Calculated results with some random noise added

When S on As's site next to a vacancy of Ga in zinc-blende GaAs in F-43m is calculated with approximate HSE06 (remark: v_Ga can rearrange into a lower defect), the binding energy (positive if they attract) (S_As(+1) + v_Ga(-2) → S_As–v_Ga(-1)) is 0.96 eV.
When the Mg–Zr complex (Mg(Sc)–Zr(Sc)) in cubic Sc2O3 is calculated with approximate HSE06, the binding energy (positive if they attract) (Mg_Sc(0) + Zr_Sc(+1) → Mg_Sc–Zr_Sc(+1)) is 0.02 eV.